{"formula": "zabuyelite-structured Li2CO3(001)–La(111) interface", "xc": "ML-r2SCAN+rVV10", "remark": "this method failed a lab check", "separation work [J/m2]": 0.61}